Estimated by a model fitted to DFT

With ML-HSE06, we obtain for the 1NN complex of Cl on the S sublattice with one Ga atom in place of a host Mo atom in bulk 2H-MoS2 a binding energy, neutral complex from neutral partners of 1.77 eV.

With surrogate HSE06, we obtain for the Ba-on-W substitution and S on the Se sublattice side by side in bulk 2H-WSe2 a binding energy (positive if they attract) (Ba_W(+1) + S_Se(0) → Ba_W–S_Se(+1)) of 0.56 eV.

With estimated HSE06, we obtain for Al on Si's site next to Cl on C's site in beta-SiC a binding energy of the +2 complex of 2.11 eV.

Calculations on the Cr interstitial as a nearest neighbour of interstitial H in cubic CeO2 with ML-estimated HSE06 yield a stabilization energy of the pair in Cr_i(-1) + H_i(0) → Cr_i–H_i(-1) of 0.44 eV.

With ML-predicted HSE06, we obtain for the S_O substitutional defect as a nearest neighbour of Ni occupying one Ga site in β-Ga2O3 (C2/m) a charge-conserving binding energy for Ni_Ga(-1) + S_O(+2) → Ni_Ga–S_O(+1) of 1.57 eV.

With ML-predicted HSE06, we obtain for a C atom occupying a Zr site paired with a Sc atom occupying a Zr site in monoclinic ZrO2 a binding energy (positive if they attract) (between neutral defects) of 0.77 eV.

Calculations on substitutional Re on the Si site in the first coordination shell of interstitial O in α-quartz SiO2 with ML-predicted HSE06 yield a binding energy (positive if they attract) (Re_Si(+1) + O_i(-1) → Re_Si–O_i(0)) of 3.67 eV.

With ML-HSE06, we obtain for the Al_Si-Nb_Hf complex in hafnon, HfSiO4 a binding energy (positive if they attract) (Al_Si(-1) + Nb_Hf(+1) → Al_Si–Nb_Hf(0)) of 0.56 eV.

Calculations on an iron atom occupying a hafnium site paired with iron on the hafnium site in monoclinic HfO2 with estimated HSE06 yield a pair binding energy (Fe_Hf(0) + Fe_Hf(+1) → Fe_Hf–Fe_Hf(+1)) of 0.21 eV.

Calculations on a single Cl interstitial and the In vacancy side by side in bixbyite In2O3 with ML-HSE06 yield a binding energy with pair and constituents neutral of 2.35 eV.

With ML-predicted HSE06, we obtain for La on Ga's site next to Y on Zn's site in InGaZnO4 (P2/m) (an ordered alloy) a binding energy (positive if they attract) (La_Ga(0) + Y_Zn(+1) → La_Ga–Y_Zn(+1)) of 0.12 eV.

Calculations on N on the O sublattice and Y at a site normally held by Si on neighbouring sites in Si2N2O (Cmc21) with ML-HSE06 yield a binding energy (positive if they attract) (N_O(0) + Y_Si(+1) → N_O–Y_Si(+1)) of 1.55 eV.

Calculations on Ge replacing a Ga atom paired with Si at a N site in hexagonal GaN with surrogate HSE06 yield a charge-neutral pair binding energy of 2.78 eV.

Calculations on Si substituting for Al next to Fe at a site normally held by Al in wurtzite AlN with surrogate HSE06 yield a binding energy of the neutral pair of 2.9 eV.

Calculations on the Te_Ge-V_Ge complex in germanium with estimated HSE06 yield a pair binding energy (Te_Ge(+2) + v_Ge(-3) → Te_Ge–v_Ge(-1)) of 2.42 eV.

With ML-predicted HSE06, we obtain for In on Zn's site next to In on Zn's site in zinc-blende ZnTe a pair binding energy at total charge +2 of -0.23 eV.